| Compound | Space group | Functional | Result |
|---|---|---|---|
| P63/mmc Er(0001) on P63mc AlN(0001)B, fit 2 | - | ML-r2SCAN+rVV10 | shortest distance across 2.29 Å |
| ScAl2Ge2C | P4/mmm | ML-r2SCAN meta-GGA | volume 15.8 Å³/atom |
| MgAuAl3 | #107 | ML-r2SCAN meta-GGA | unscreened plasma energy of free electrons 6.29 eV |
| Ta2O3F3 | #3 | ML-HSE06 hybrid DFT | density 6.48 g/cm³ |